Estimates, from a fitted model

# ML-estimated longitudinal sound velocity [km/s]; ML-estimated modulus of compression [GPa]; ML-estimated heat conductivity [W/(m K)]
CsSmMgSe3: 3.06 25.0 0.95
Rb₁.₁Sr₁.₉CdSb₂: 3.22 28.0 0.74
CaAg₄SO₆: 4.08 74 0.89
Cu2Al0.13Ge0.87Se3: 3.73 53 1.53
triclinic As₅Mg₂Na₁₁ [P-1]: 4.30 28.8 1.57
IrF₄: 3.00 31.6 3.33
LuCoSb: 4.19 108 2.64
ErCoGa₂: 4.41 105 12.5
SmPdAg: 3.72 87 24.2
CoCl₃: 3.75 23.1 1.89
rhombohedral RbTmSe₂ [R3m]: 3.57 41.2 2.29
K₀.₂Cs₀.₈F: 3.03 26.4 0.69
LuTb₀.₉₄V₀.₀₆Sb: 3.72 71 6.5
Cu₂Ga₀.₁₇Ge₀.₈₃Se₃: 3.67 51 1.62
Cr₂CS: 6.9 171 7.7
Ag₂Se₀.₉₃S₀.₀₇: 3.04 63 0.266
Mo2W: 5.8 284 137
AuCeSi: 3.98 91 2.73
Ba₀.₉₂Ni₄Sb₇.₉Sn₄.₁: 4.24 80 14.5
CeCuP₂: 5.1 98 5.6
Ag0.99Au0.01: 3.67 104 418
LaFe₁.₀₈Ru₀.₇₂As₂: 4.56 84 3.26
FePt₂: 4.38 241 56
La3Bi4Pd3: 3.41 77 1.46
Gd₃TaO₇: 5.5 142 1.22
MgNb₂V₂O₁₁: 6.8 94 2.49
K₈Zn₁₅.₇Cu₂.₃Sb₂₈: 3.40 38.1 1.74
Rb₆Li₃Tl₂Cl₁₅: 2.77 16.4 0.57
TiCoSb₀.₆Sn₀.₄: 5.5 134 9.3
GdCuSeO: 4.10 90 2.04
hexagonal F₂ [P6₃/mmc]: 2.52 3.87 2.47
Ba₆Ga₂Se₃S₆: 3.86 42.3 0.95